Rough figures, taken from calculations and perturbed at random

4H-carborundum, Mg-O pair (Mg_Si–O_i) by approximate HSE06 hybrid DFT => complex binding energy (positive = bound) for (Mg_Si–O_i)′′ formed from Mg_Si′′ + O_i^× 0.58 eV
monoclinic zirconium(IV) oxide in P21/c, Mg-N pair (Mg_Zr–N_O) by approximate HSE06 hybrid DFT => complex binding energy (positive = bound) for (Mg_Zr–N_O)^•• formed from Mg_Zr′′ + N_O^•••• 2.6 eV
α-aluminum(III) oxide, C-Zn pair (C_O–Zn_Al) by approximate HSE06 hybrid DFT (remark: C_O–Zn_Al(+3) has rearranged away from the named sites; C_O(+4) may not be converged) => complex binding energy (positive = bound) for (C_O–Zn_Al)^••• formed from C_O^•••• + Zn_Al′ 3.3 eV
wurtzite GaN in P63mc, B on Ga's site next to Ca on Ga's site by approximate HSE06 hybrid DFT => complex binding energy (positive = bound) for Fermi energy at the valence band edge 0.95 eV
diamond cubic Si in Fd-3m, In on Si's site next to Sn on Si's site by approximate HSE06 hybrid DFT => complex binding energy (positive = bound) for (In_Si–Sn_Si)^× formed from In_Si^× + Sn_Si^× 0.1 eV
molybdenite (moly disulfide) in P63/mmc, Se-H pair (Se_S–H_i) by approximate HSE06 hybrid DFT => complex binding energy (positive = bound) for neutral defects -0.08 eV
monoclinic HfO2 in P21/c, Lu on Hf's site next to W on Hf's site by approximate HSE06 hybrid DFT => complex binding energy (positive = bound) for (Lu_Hf–W_Hf)′′ formed from Lu_Hf′ + W_Hf′ -0.34 eV
C-type scandium sesquioxide, Zr-Zr pair (Zr_Sc–Zr_Sc) by approximate HSE06 hybrid DFT => complex binding energy (positive = bound) for (Zr_Sc–Zr_Sc)^•• formed from Zr_Sc^• + Zr_Sc^• -0.52 eV
wurtzite zinc monoxide in P63mc, zinc divacancy (Vac_Zn–Vac_Zn) by approximate HSE06 hybrid DFT (remark: v_Zn–v_Zn(-4) may not be converged) => complex binding energy (positive = bound) for (Vac_Zn–Vac_Zn)′′′′ formed from Vac_Zn′′ + Vac_Zn′′ -1.38 eV
c-diindium trioxide, Si-vacancy pair (Si_In–Vac_O) by approximate HSE06 hybrid DFT => complex binding energy (positive = bound) for (Si_In–Vac_O)^••• formed from Si_In^• + Vac_O^•• 0.85 eV
β-gallium sesquioxide in C2/m, Li-Sn pair (Li_Ga–Sn_Ga) by approximate HSE06 hybrid DFT => complex binding energy (positive = bound) for neutral defects 3.43 eV
hafnium zirconate in Pc, Al-Sr pair (Al_Zr–Sr_Hf), compositionally ordered alloy by approximate HSE06 hybrid DFT (remark: the host may rearrange around Al_Zr–Sr_Hf(0); the host may rearrange around Al_Zr(+1); the host may rearrange around Sr_Hf(+2)) => complex binding energy (positive = bound) for Fermi level at the host's own trapped hole's level 0.67 eV
indium gallium zinc oxide in P2/m, Hf-W pair (Hf_In–W_In), compositionally ordered alloy by approximate HSE06 hybrid DFT => complex binding energy (positive = bound) for neutral defects -0.08 eV
red copper oxide in Pn-3m, Cl-Cl pair (Cl_O–Cl_O) by approximate HSE06 hybrid DFT => complex binding energy (positive = bound) for (Cl_O–Cl_O)^• formed from Cl_O^× + Cl_O^• 0.77 eV
alpha-quartz silicon(IV) oxide in P3221, S-Na pair (S_O–Na_i) by approximate HSE06 hybrid DFT => complex binding energy (positive = bound) for Fermi energy at mid-gap -3.31 eV
h-BN in P63/mmc, C on B's site next to N on B's site by approximate HSE06 hybrid DFT => complex binding energy (positive = bound) for Fermi energy at mid-gap -0.45 eV
CuAu-I ordered InGaAs2 in P-4m2, Te on As's site next to a vacancy of As, an ordered alloy by approximate HSE06 hybrid DFT => complex binding energy (positive = bound) for Fermi energy at the conduction band edge -0.19 eV
β-trisilicon tetranitride, Si-Ti pair (Si_N–Ti_Si) by approximate HSE06 hybrid DFT => complex binding energy (positive = bound) for (Si_N–Ti_Si)^× formed from Si_N^• + Ti_Si′ 1.11 eV
cubic yttrium sesquioxide in Ia-3, Hf-Zr pair (Hf_Y–Zr_Y) by approximate HSE06 hybrid DFT => complex binding energy (positive = bound) for (Hf_Y–Zr_Y)′ formed from Hf_Y^× + Zr_Y′ 0.5 eV
w-aluminium nitride, aluminum–nitrogen divacancy (Vac_Al–Vac_N) by approximate HSE06 hybrid DFT (remark: v_Al can rearrange into a lower defect) => complex binding energy (positive = bound) for (Vac_Al–Vac_N)^•• formed from Vac_Al^• + Vac_N^• 2.89 eV
quartz-type germanium(IV) oxide, oxygen divacancy (Vac_O–Vac_O) by approximate HSE06 hybrid DFT (remark: v_O–v_O(+4) may not be converged) => complex binding energy (positive = bound) for (Vac_O–Vac_O)^•••• formed from Vac_O^•• + Vac_O^•• 0.23 eV